ML estimates for materials that may not exist (not calculations).

compound  space group  method  surface energy [J/m2]
LaHS(11-20) slab  P-6m2  ML-r²SCAN  1.0